Estimates from a network trained on simulations for real and hypothetical materials

crystal, space group, theory, longitudinal sound speed [km/s]
Cu2MnAlSe4, I-42m, ML-DFT-r2SCAN, 4.31